Machine-learning estimates for known or invented materials (not simulated directly):

Formula & Space group & System & Theory & Result \\
\hline
K2HgGeS4 & I-42m & - & ML-r²SCAN+rVV10 & mean lattice thermal conductivity with one isotope of each element at 300 K by the Boltzmann equation in r2SCAN 1.14 W/(m K) \\
BaNpCrGeS6 & Cc & - & ML-r²SCAN+rVV10 & mean lattice thermal conductivity with one isotope of each element at 300 K by the Boltzmann equation in r2SCAN 1.73 W/(m K) \\
Cu3SiO5 & C2/m & at 300 K & ML-DFT-r2SCAN & isotopically pure lattice thermal conductivity 5.6 W/(m K) \\
Sc2N3 & C2/m & at 300 K & ML-DFT-r2SCAN & isotopically pure lattice thermal conductivity 9.6 W/(m K) \\
wurtzite-stannite Cu2MgSiSe4 & - & at 300 K & ML-DFT-r2SCAN & isotopically pure lattice thermal conductivity 3.6 W/(m K) \\
Sr3GeO5 & I4cm & at 300 K & ML-DFT-r2SCAN & isotopically pure lattice thermal conductivity 1.51 W/(m K) \\
Fr3HRe2N6 & Aem2 & - & ML-DFT-r2SCAN & mean lattice thermal conductivity with one isotope of each element at 300 K by the Boltzmann equation in r2SCAN 1.08 W/(m K) \\
NaCoF3 & Pnma & at 300 K & ML-r²SCAN+U & isotopically pure lattice thermal conductivity 2.52 W/(m K) \\